# ML estimates for real and hypothetical materials (not simulated directly)

ML-r²SCAN with HSE06's shift gives amorphous As₃₁Te₆₁Y₈ (remark: a learned potential made the glass; this method failed a lab check) an estimated Tauc-plot optical bandgap of 0.77 eV.
ML-r²SCAN with HSE06's shift gives amorphous La52Sr25W23 oxide (remark: a learned potential made the glass; this method failed a lab check) an estimated Tauc-plot optical bandgap of 4.45 eV.
ML-r²SCAN with HSE06's shift gives amorphous Y19Si12Ta52Se17 (remark: a learned potential made the glass; this method failed a lab check) an estimated Tauc-plot optical bandgap of 2.72 eV.
ML-r²SCAN with HSE06's shift gives amorphous Pb65Ni23Bi12 oxide (remark: a learned potential made the glass; this method failed a lab check) an estimated Tauc-plot optical bandgap of 2.66 eV.